These calculated values have been blurred a little, so none is exact

[approximate HSE06] cubic SiC (F-43m, cubic), migration of the N_Si–Vac_Si pair, 3C, q = -1, unpaired electrons: 2: Em (3D) = 6.23 eV
[approximate HSE06] α-Al₂O₃ (R-3c, rhombohedral), zinc–copper defect pair (Zn_Al–Cuᵢ) (remark: the host may rearrange around Zn_Al–Cu_i(-2); Zn_Al–Cu_i can rearrange into a lower defect; the host may rearrange around Cu_i(-1)): pair binding energy for Zn_Al⁻ + Cuᵢ⁻ ⇌ (Zn_Al-Cuᵢ)²⁻ (isolated defects minus complex) = 0.23 eV
[approximate HSE06] c-Si, boron–iron defect pair (B_Si–Feᵢ): pair binding energy for B_Si⁻ + Feᵢ⁺ + h⁺ ⇌ (B_Si-Feᵢ)⁺ (isolated defects minus complex) = 0.81 eV
[approximate HSE06] β-Ga₂O₃ (C2/m, monoclinic), lithium–hydrogen defect pair (Li_Ga–Hᵢ) (remark: the host may rearrange around Li_Ga–H_i(+2)): pair binding energy for Li_Ga⁺ + Hᵢ⁺ ⇌ (Li_Ga-Hᵢ)²⁺ (isolated defects minus complex) = 0.63 eV
[approximate HSE06] fluorite CaF₂, sodium–yttrium defect pair (Na_Ca–Y_Ca): (0/+) thermodynamic transition level above the valence band edge = 1.02 eV
[approximate r2SCAN] cubic Cu₂O (Pn-3m, cubic), aluminum hopping between interstitial positions, cuprite, q = +3 (remark: r2SCAN's barrier changed by +0.39 eV from the smaller supercell to the larger, so it may not be converged in the cell's size; The lowest form's or the saddle's largest moves, in the smaller cell and then in HSE06, add up to over 0.8 Å, so HSE06's value is less sure): Em (3D) = 0.79 eV
[approximate HSE06] alpha-GaN, indium–magnesium defect pair (In_Ga–Mg_Ga) (remark: a level of In_Ga–Mg_Ga(0) may be missing): pair binding energy for In_Ga⁰ + Mg_Ga⁰ ⇌ (In_Ga-Mg_Ga)⁰ (isolated defects minus complex) = -0.28 eV
[approximate r2SCAN] Ge (Fd-3m), Zr migration by the interstitial mechanism, diamond-cubic, charge +2, unpaired electrons: 2: Em (3D) = 1.49 eV
[approximate HSE06] β-Si₃N₄, boron–hydrogen defect pair (B_Si–Hᵢ): (2−/0) thermodynamic transition level above the valence band edge = 4.44 eV
[approximate HSE06] c-In₂O₃, tungsten–zirconium defect pair (W_In–Zr_In): (3+/4+) thermodynamic transition level above the valence band edge = 2.25 eV
[approximate HSE06] monoclinic ZrHfO₄ (Pc, monoclinic), carbon–magnesium defect pair (C_O–Mg_Hf), alloy in an ordered configuration: (−/2+) thermodynamic transition level above the valence band edge = 3.25 eV
[approximate HSE06] cubic BN, carbon–carbon defect pair (C_B–C_B): pair binding energy for C_B⁺ + C_B⁺ ⇌ (C_B-C_B)²⁺ (isolated defects minus complex) = -0.94 eV
[approximate r2SCAN] cubic ZnS (F-43m, cubic), migration of the O_S–Vac_S pair, zinc-blende, q = +2: Em (3D) = 2.14 eV
[approximate HSE06] hexagonal La₂O₃ (P-3m1, trigonal), native oxygen interstitial (remark: the host may rearrange around O_i(+2)): (0/2+) thermodynamic transition level above the valence band edge = 1.52 eV
[approximate HSE06] tetragonal TiO₂ (I4₁/amd, tetragonal), migration of the Cl_O–Vac_O pair, anatase, q = +3 (remark: The r2SCAN search in 96 sites also met a path whose top is at only about 1.5 eV): Em (3D) = 2.02 eV
[approximate HSE06] zinc-blende InP, sulfur–tin defect pair (S_P–Sn_In): (0/2+) thermodynamic transition level below the conduction band edge = 0.52 eV